# Properties predicted by machine learning for materials that may not exist (not first-principles results)

Ba₆Rh₆ScSn₃Zn₆ (Pm) by ML-DFT (r2SCAN) → inverse volume compressibility 45 GPa
Au₆GaNi₁₇Sr₉ (C2/m) by ML-DFT (r2SCAN) → degree of spin polarization of the current 22 %